Estimates, from a fitted model

Columns: ML-estimated band gap [electron-volts]; ML-estimated volume per atom [Å³]; ML-estimated Debye temperature [K]; ML-estimated highest zone-centre phonon frequency [cm⁻¹]
Eu0.9Sn0.1Sm2S4, 1.68, 23.5, 269, 309
C8H9ClN0.5P1.5, 2.56, 11.58, 239, 3282
La2TiMnO6, 1.80, 12.71, 449, 703
Y2SiSe5, 1.88, 24.2, 251, 439
Li0.1Cs1.9MoBr6, 1.40, 33.7, 119, 270
Cd0.98Hg0.02ZrN2, 2.24, 13.09, 426, 638
Mn0.83Ba0.17Se, 1.99, 24.5, 204, 244
Al1.5Fe0.5O3 [R-3c], 3.11, 9.12, 823, 797
In0.66Ga0.34As, 0.62, 26.0, 265, 248
Sn0.75Pb0.25S [Fm-3m], 0.55, 25.0, 223, 126
Cu0.002Ag0.008Bi2Se2S [Pnma], 0.64, 27.3, 174, 234
Sb2Se1.64S1.36, 1.33, 25.7, 188, 293
SmCsGeS4, 3.21, 27.8, 197, 424
AlF2.62O0.3675N0.1225H0.49, 8.02, 10.10, 584, 1727
Rb2Hg3Te4, 1.59, 35.5, 116, 170
La2PbSrO6, 2.84, 15.62, 344, 603
CuScSnS4, 1.08, 20.3, 309, 361
Hg0.96N0.04BrCl, 3.31, 29.9, 106, 422
PCu3S2.12Se1.88, 1.84, 18.97, 295, 467
Ga0.33Hg0.1Sb0.9Te0.67, 0.57, 31.3, 186, 201
TaHTe1.8Se0.2O7, 3.82, 13.69, 294, 1476
Cd0.89In0.11Se2, 1.56, 25.2, 196, 241
Sm0.4Sb0.6Cu3S3, 1.36, 18.40, 249, 345
MgSb0.2P0.8Se3 [R-3], 2.10, 24.8, 210, 482
Cu3H8Si4S2N6O10, 3.09, 11.21, 379, 2865
CoAl0.6Ga1.4O4, 3.46, 10.09, 598, 732
GaV4Se7.6Te0.4 [F-43m], 0.16, 20.3, 281, 334
Cr0.7Ni0.3O2, 0.96, 11.80, 436, 937
Cs2AgBi0.04Sb0.96Br6, 2.14, 35.7, 140, 186
H6Co1.6Cu0.4O5, 3.27, 8.06, 452, 3470
Cs2SnBr3Cl3, 3.52, 33.4, 121, 287
Rb0.94Tl0.06Zn2BCl2O3, 6.11, 21.4, 229, 1242